Surrogate-model predictions

Q: What does ML-estimated r2SCAN+rVV10 give for trigonal TiSe$_2$ (0001) on tetragonal InGaSb$_2$ (112) [zincblende (110)] (remark: this method failed a lab check: work of separation)?
A: The work of separation is 0.27 J/m².

Task: estimate the ML-estimated r2SCAN+rVV10 result for Fm-3m YH2(111) on Pnnm CuSe2(101).
Answer: work of separation 2.38 J/m²

Q: What does ML-estimated r2SCAN+rVV10 give for rhombohedral Pt$_3$Te$_4$ (0001) on TaN (10-11) [P-6m2]?
A: The work of separation is 2.27 J/m².

Task: estimate the ML-estimated r2SCAN+rVV10 result for cubic YP (100) on hexagonal Hf (10-11).
Answer: work of separation 2.35 J/m²

Task: estimate the ML-estimated r2SCAN+rVV10 result for P6/mmm NdGa2(10-11) on Im-3m Na(110).
Answer: work of separation 1.11 J/m²

Task: estimate the ML-estimated r2SCAN+rVV10 result for orthorhombic LaScO$_3$ (001) on tetragonal Pb$_2$ZrTiO$_6$ (100) [perovskite (110)].
Answer: work of separation 3.11 J/m²

Task: estimate the ML-estimated r2SCAN+rVV10 result for tetragonal V$_3$B$_2$ (201) on orthorhombic NiFe$_2$O$_4$ (100) [spinel (110)] (remark: this method failed a lab check: work of separation).
Answer: work of separation 3.13 J/m²

Task: estimate the ML-estimated r2SCAN+rVV10 result for cubic Fe (110) on chalcopyrite CuInTe$_2$ (001) (remark: this method failed a lab check: work of separation).
Answer: work of separation 1.88 J/m²

Task: estimate the ML-estimated r2SCAN+rVV10 result for I-42m Cu2CdSiTe4(103) on P-3m1 Tm2O2S(0001).
Answer: work of separation 0.5 J/m²

Q: What does ML-estimated r2SCAN+rVV10 give for cubic LuNiSb (100) on tetragonal LaOF (001)?
A: The work of separation is 1.32 J/m².

Q: What does ML-estimated r2SCAN+rVV10 give for La(001) on Ni2Si(100) (Co2Si structure) (remark: this method has passed no lab check, and failed one on pairs that react)?
A: The work of separation is 3.2 J/m².

Task: estimate the ML-estimated r2SCAN+rVV10 result for cubic HfRu (110) on rutile RuO$_2$ (110).
Answer: work of separation 4.33 J/m²

Task: estimate the ML-estimated r2SCAN+rVV10 result for Fm-3m Li3Sb(100) on I41/a CaWO4(001).
Answer: work of separation 0.86 J/m²

Task: estimate the ML-estimated r2SCAN+rVV10 result for Al (111) on top of LaInO$_3$ (001) (orthorhombic perovskite type) (remark: this method failed a lab check: a work of adhesion's change between two substrates).
Answer: work of separation 1.73 J/m²

Task: estimate the ML-estimated r2SCAN+rVV10 result for cubic Ge (110) on cation-ordered rock-salt Li$_3$NbO$_4$ (110).
Answer: work of separation 0.6 J/m²

Q: What does ML-estimated r2SCAN+rVV10 give for cubic Pd$_3$Sn (100) on CdSb-type ZnAs (010) (remark: this method failed a lab check: work of separation)?
A: The work of separation is 2.46 J/m².

Task: estimate the ML-estimated r2SCAN+rVV10 result for CrB-type TaB (001) on hexagonal V$_2$AlC (10-10).
Answer: work of separation 2.89 J/m²

Task: estimate the ML-estimated r2SCAN+rVV10 result for α2-Ti$_3$Al (10-10) on hexagonal MgTe (10-10) (remark: this method failed a lab check: work of separation).
Answer: work of separation 1.53 J/m²

Q: What does ML-estimated r2SCAN+rVV10 give for Fm-3m Al(100) on P63/mmc SrAgP(10-12) (remark: this method failed a lab check: work of separation)?
A: The work of separation is 1.39 J/m².

Q: What does ML-estimated r2SCAN+rVV10 give for Pm-3m NiAl(110) on P-6m2 MoP(0001)?
A: The work of separation is 4.34 J/m².

Q: What does ML-estimated r2SCAN+rVV10 give for tetragonal Nb$_3$B$_2$ (111) on cubic Cu$_3$Au (111)?
A: The work of separation is 3.66 J/m².

Q: What does ML-estimated r2SCAN+rVV10 give for tetragonal ZrS (001) on tetragonal Zr$_9$S$_2$ (001)?
A: The work of separation is 1.88 J/m².

Task: estimate the ML-estimated r2SCAN+rVV10 result for cubic LaSn$_3$ (100) on orthorhombic antiperovskite Ba$_3$GeO (010) (remark: this method failed a lab check: work of separation).
Answer: work of separation 0.93 J/m²

Q: What does ML-estimated r2SCAN+rVV10 give for anti-Ruddlesden-Popper Ca$_4$P$_2$O (001) on rhombohedral KLaS$_2$ (10-14)?
A: The work of separation is 1.16 J/m².